These calculated values have been blurred a little, so none is exact.

For GaAs/In0.875Al0.125P on GaAs(001), the approximate HSE06+SOC band offset CBM(second layer) − CBM(first layer) is about 0.08 eV.
The band offset CBM(second layer) − CBM(first layer) that approximate HSE06+SOC assigns to the CdSe₀.₆₂₅S₀.₃₇₅–Cd₀.₁₈₇₅Mg₀.₈₁₂₅Se₀.₇₅Te₀.₂₅ heterointerface, (001) orientation, at the in-plane lattice constant of GaSb is about 1.0 eV.
Based on approximate HSE06+SOC, the band offset CBM(second layer) − CBM(first layer) for the In₀.₅₆₂₅Al₀.₄₃₇₅As₀.₄₃₇₅P₀.₅₆₂₅–InP heterointerface, (110) orientation, at the in-plane lattice constant of InP is estimated at -0.32 eV.
Modelling the CdSe₀.₆₂₅S₀.₃₇₅–Cd₀.₆₈₇₅Mg₀.₃₁₂₅S₀.₇₅Te₀.₂₅ heterointerface, (001) orientation, at the in-plane lattice constant of InP with approximate HSE06+SOC, one finds that the band offset CBM(second layer) − CBM(first layer) is about 0.7 eV.
What does approximate HSE06+SOC give for the band offset CBM(second layer) − CBM(first layer) of the Ga₀.₅Al₀.₅As–GaSb₀.₀₆₂₅As₀.₉₃₇₅ heterointerface, (001) orientation, at the in-plane lattice constant of GaAs? -0.27 eV.
Density functional theory with approximate HSE06+SOC puts the band offset CBM(second layer) − CBM(first layer) for the InP₀.₈₁₂₅As₀.₁₈₇₅–InAs heterointerface, (001) orientation, at the in-plane lattice constant of InP at about -0.4 eV.
The value we adopt for the approximate HSE06+SOC band offset CBM(second layer) − CBM(first layer) of the GaAs–AlAs heterointerface, (001) orientation, at the in-plane lattice constant of GaAs is about 0.1 eV.
With exchange and correlation described by approximate HSE06+SOC, the band offset CBM(second layer) − CBM(first layer) for Si0.53125Ge0.46875/Si0.375Ge0.625 on Si(001) is about 0.20 eV.
The approximate HSE06+SOC functional places the band offset CBM(second layer) − CBM(first layer) for Si0.625Ge0.375/Si0.1875Ge0.8125 on Si0.75Ge0.25(001) at about 0.4 eV.
Here the band offset CBM(second layer) − CBM(first layer) for the Al₀.₄₃₇₅In₀.₅₆₂₅P–Ga₀.₃₁₂₅Al₀.₆₈₇₅As heterointerface, (001) orientation, at the in-plane lattice constant of GaAs is given by approximate HSE06+SOC as 0.11 eV.
For the band offset CBM(second layer) − CBM(first layer) of the ZnSe₀.₂₅S₀.₇₅–ZnS heterointerface, (001) orientation, at the in-plane lattice constant of ZnS, approximate HSE06+SOC yields 0.2 eV.
Result for the SrSn₀.₇₅Hf₀.₂₅O₃–BaTiO₃ heterointerface, (001) orientation, at the in-plane lattice constant of BaTiO₃ (remark: this method failed a lab check: barrier for electrons), approximate dielectric-dependent hybrid+SOC level, band offset CBM(second layer) − CBM(first layer): -1.5 eV.
In the approximate HSE06+SOC description of the In₀.₃₇₅Al₀.₆₂₅As₀.₅₆₂₅Sb₀.₄₃₇₅–Ga₀.₂₅In₀.₇₅As heterointerface, (001) orientation, at the in-plane lattice constant of InAs₀.₅₆₂₅P₀.₄₃₇₅, the band offset CBM(second layer) − CBM(first layer) is -0.72 eV.
The approximate HSE06+SOC functional places the band offset CBM(second layer) − CBM(first layer) for the MgS–GaAs heterointerface, (110) orientation, at the in-plane lattice constant of GaAs (remark: this method failed a lab check: barrier for electrons) at about -0.69 eV.
The band offset CBM(second layer) − CBM(first layer) obtained with approximate HSE06+SOC for In0.0625Al0.4375Ga0.5P/AlAs0.5P0.5 on GaAs0.25P0.75(001) is about -0.16 eV.
Using approximate HSE06+SOC, we find that the band offset CBM(second layer) − CBM(first layer) for In0.625Ga0.375P0.4375Sb0.5625/GaSb on GaSb(001) is 0.2 eV.
For the Al₀.₀₆₂₅In₀.₉₃₇₅As–GaSb heterointerface, (001) orientation, at the in-plane lattice constant of InAs, approximate HSE06+SOC gives the band offset CBM(second layer) − CBM(first layer) as 0.78 eV.
